About these data: all values are estimated by a machine-learned model of the named method and are neither calculated nor measured. Some random noise has been added.

For the pair binding energy (neutral pair from neutral constituents, positive = bound) for N on Si's site next to interstitial Au in zinc-blende SiGe (F-43m, an ordered alloy), the surrogate hybrid DFT (HSE06) value is 1.72 eV.
Note on manganese in an interstitial position next to lithium in an interstitial position (Mn_i–Li_i) in zinc blende GeSi (ordered mixed crystal): binding energy (neutral pair from neutral constituents, positive means attraction) with surrogate hybrid DFT (HSE06) is 1.0 eV.
We report the surrogate hybrid DFT (HSE06) interstitial trapping energy for Si-I containing a single ruthenium interstitial attached to a monovacancy with two Be substituted in its first shell (remark: all defects neutral) as 2.35 eV.
We report the surrogate hybrid DFT (HSE06) binding energy (positive if they attract) (between neutral defects) for a Ni–F defect pair (Ni_Si–Fᵢ) in Si as 1.1 eV.
The short answer is that the surrogate hybrid DFT (HSE06) E_bind (isolated defects minus complex) for neutral defects for a pair made of a substitutional Al dopant and an Au interstitial (Al_Ge–Au_i) in diamond-cubic Ge is 0.74 eV.
For the binding energy (positive if they attract) (between neutral defects) of a substitutional vanadium dopant complexed with a substitutional fluorine dopant in germanium, surrogate hybrid DFT (HSE06) yields 1.9 eV.
